Task: estimate the ML-r2SCAN+U result for Fe2 O14 Sr1 W4 [No. 2] (remark: without LO-TO splitting).
Answer: ω_max(Γ) 920 1/cm

Q: What does ML-r2SCAN+U give for Ba2 Cr1 O6 P1 [No. 225] (remark: without LO-TO splitting)?
A: The ω_max(Γ) is 791 1/cm.

Task: estimate the ML-r2SCAN result for Mn3 Nb1 [No. 194] (remark: without LO-TO splitting).
Answer: ω_max(Γ) 306 1/cm

Q: What does ML-r2SCAN give for I1 O6 Rb1 Sr2 [No. 148] (remark: without LO-TO splitting)?
A: The ω_max(Γ) is 713 1/cm.

Q: What does ML-r2SCAN give for Be1 Ge2 Mg1 P4 [No. 82] (remark: without LO-TO splitting)?
A: The ω_max(Γ) is 499 1/cm.

Q: What does ML-r2SCAN+rVV10 give for Sr3Sc3B3Pb2S17 [Cmce] (remark: without LO-TO splitting)?
A: The ω_max(Γ) is 815 1/cm.

Q: What does ML-r2SCAN give for Ge1 O8 Th2 Ti1 [No. 121] (remark: without LO-TO splitting)?
A: The ω_max(Γ) is 790 1/cm.

Task: estimate the ML-r2SCAN result for B6 Cs3 F1 H12 S4 [No. 186] (remark: without LO-TO splitting).
Answer: ω_max(Γ) 2608 1/cm